Estimates, from a fitted model

# ML-estimated band gap energy [electron volts]; ML-estimated coefficient of linear thermal expansion [10⁻⁶/K]
LiIn2CoSe4 | 1.44 11.3
Sr₅(GaSe₄)₂ | 2.45 14.5
orthorhombic NaAlAs₂S₆ (Fdd2, #43) | 2.51 19.6
BiSeRu | 0.33 9.9
Cs₂HgS₂(H₂O)₂ | 2.95 23.5
Mn2Ru2S7 | 1.13 9.4
P₀.₀₄Ir₀.₆₇Se₁.₉₆ | 0.74 10.6
triclinic Gd₃.₉₆La₀.₀₄Zr₃O₁₂ (P1, #1) | 5.29 8.6
orthorhombic ordered Li₀.₅Cs₀.₅Cl (Cmcm, #63) | 8.13 43.2
Pb₀.₈Sn₀.₂Se₀.₉Te₀.₁ | 0.10 20.0
K₂Te₈Hg₃Sn₂ | 1.02 23.7
Sc₀.₁Y₀.₉TiO₃ | 1.28 10.6
Cd2SnGeAs4 | 0.38 5.9
Li2CdGeSe4 | 2.20 10.4
La₃GeAgSe₇ | 1.98 11.4
Tl₄Ge₅O₁₂ | 3.44 12.7
PrP0.75V0.25O4 | 3.42 7.4
Ba₅Sc₆Se₁₄ | 1.66 13.8
tetragonal CaCe₂CdS₅ (I4/mcm, #140) | 2.26 13.3
Rb₂TeH₆ | 3.63 35.0
Si0.07As0.93 | 0.94 15.1
cubic Ge₀.₂₃Sn₀.₇₇Te (Fm-3m, #225) | 0.22 19.1
Ba₁.₇₅Sn₀.₂₅FeGe₂O₇ | 2.73 9.5
rhombohedral KTe₂Bi (R-3m, #166) | 0.62 22.8
tetragonal Tl₀.₈In₀.₅₇Sn₀.₄₃Se₂ (I4/mcm, #140) | 1.36 10.4
La₀.₉Sm₀.₁TaO₄ | 4.32 8.2
AgScCuSe3 | 0.87 14.1
Zn₀.₁₉Cd₀.₈₁S | 2.59 4.5
EuIn₁.₉Zn₀.₁As₂ | 0.14 11.6
GdP₃(SrO₄)₃ | 6.71 10.5
Al0.3Ga0.7P | 2.35 4.8
PrDyTe₃ | 0.83 13.6